{"compound": "RuAl(110) on Y2SiO5(001) (X2 oxyorthosilicate structure)", "method": "ML-r2SCAN+rVV10", "remark": "this method failed a lab check", "W_sep [J/m2]": 1.13}
{"compound": "BeP₂Se₃O₃", "space_group": "Pmna", "method": "ML-DFT (LDA)", "formation energy per atom [eV/atom]": -1.28}
{"compound": "ordered AuGaSe₁.₅S₀.₅", "space_group": "C2", "method": "ML-DFT-r2SCAN", "CBM effective mass [mₑ]": 0.274}
{"compound": "Ag₃KO₂", "space_group": "Ibam", "method": "ML-DFT-HSE06", "formation energy per atom [eV/atom]": -0.44}
{"compound": "Ga₀.₅₆₂₅Al₀.₄₃₇₅Sb/InP₀.₈₇₅As₀.₁₂₅ heterojunction, (110) orientation, at the in-plane lattice constant of GaSb", "method": "ML-HSE06 + SOC", "remark": "this method failed a lab check", "barrier height for holes going from the first layer to the second layer [eV]": 0.65}
{"compound": "amorphous SiO₂/HfO₂ stack with a layer of sodium oxide", "method": "ML-DFT-r2SCAN", "remark": "a learned potential made the glass; this method failed a lab check; the HfO2 is largely crystalline", "threshold-voltage change (ΔVTH) [V]": -1.634}
{"compound": "Pa₃KO₈", "space_group": "P-1", "method": "ML-DD-RSH-CAM with spin-orbit coupling", "estimated band-gap energy [eV]": 5.74}
{"compound": "Ba7MgCl8O16", "space_group": "R3m", "method": "ML-DFT-r2SCAN", "CBM effective mass [mₑ]": 2.69}